Neural-network predictions (not first-principles results)

With ML-r2SCAN, we obtain for Ti2Mn12Be3FeOs (space group I4mm) a plasma frequency ω_p of 1.90 eV.